ML estimates:

At the ML-r2SCAN+rVV10 level, Y2Sc4C3S3 (space group R3) shows a modulus of elasticity in shear of 89 GPa.

At the ML-PBEsol level, CaMg31 (space group Pm-3m) shows a modulus of elasticity in shear of 21 GPa.